compound & functional & remark & electron Schottky barrier [eV] \\
\hline
NiS(112̄0)/HgF₂(111) contact, fit 2 & ML-r²SCAN+rVV10 with HSE06 band edges & this method failed a lab check & -0.11 \\
Pm-3m ScAl3(100) on P21/c La2Si2O7(001) & ML-r²SCAN+rVV10 with HSE06 band edges & this method failed a lab check & 2.30 \\